CaPdSn (Pnma), Pd and Sn on each other's sites, charge: 0 by ML-r²SCAN -> antisite pair formation energy (nearby sites) 1.39 eV
tetragonal Ag2ZnZrS4 (#121) by ML-HSE06 -> predicted energy band gap 2.31 eV
amorphous (CaO)0.684(Al2O3)0.316 by ML-r2SCAN+rVV10 (remark: a learned potential made the glass) -> Young's modulus of elasticity 89 GPa
(010)-oriented monoclinic Nb2RhSe6 surface (#12) by ML-r2SCAN+rVV10 -> specific surface energy 0.38 J m⁻²
tetragonal tungsten monoboride (001)/rhombohedral alumina(0001) interface by ML-r2SCAN+rVV10 with HSE06 band edges (remark: this method failed a lab check) -> Schottky barrier to the conduction band 4.64 eV
Pt3Zn/α-Ga2O3(0001) interface by ML-r2SCAN with HSE06 band edges (remark: this method failed a lab check) -> Schottky barrier to the conduction band 1.54 eV
(20-1)-oriented monoclinic Al5As3S3 surface (#8) by ML-r2SCAN+rVV10 -> specific surface energy 0.87 J m⁻²
triclinic Sr2MnP3 (#2) by ML-HSE06 -> predicted energy band gap 0.35 eV
1L phosphorene on a palladium ditelluride electrode by ML-r2SCAN+rVV10 -> unrelaxed work of separation W_sep 0.33 J m⁻²
amorphous Si77B15Li8 oxide by ML-r2SCAN+rVV10 (remark: a learned potential made the glass) -> density (d) 2.18 g cm⁻³
(100)-oriented monoclinic Cu(HSeO4)2 surface (#14) by ML-r2SCAN+U+rVV10 -> VBM depth below vacuum 8.54 eV
LaCe3Tl4S8 (P3m1) by ML-r²SCAN (remark: without LO-TO splitting) -> highest Γ-point phonon frequency 278 1/cm